Values estimated by a neural network for real and hypothetical materials (not first-principles results).

When the (100) BaSi$_6$ surface (No. 63) is calculated with ML-r²SCAN, the vacuum work function is 3.49 eV.
When the (001) Cs$_5$Hf$_4$O$_{12}$ surface (No. 139) is calculated with ML-r²SCAN, the vacuum work function is 3.71 eV.